# Properties predicted by machine learning for possibly hypothetical materials

Calculations on intermetallic Pt3W4Cr4 in C2/m with ML-r2SCAN yield a modulus of elasticity in shear of 107 GPa.
With ML-r2SCAN, we obtain for vanadium beryllium silicide (V6BeSi) in Pm-3 a modulus of elasticity in shear of 67 GPa.
Calculations on MgNi12Al3 in P4/mmm with ML-r2SCAN yield a modulus of elasticity in shear of 93 GPa.
Calculations on intermetallic Mg9Al3In8Ag28 in I4/mmm with ML-r2SCAN yield a modulus of elasticity in shear of 25.9 GPa.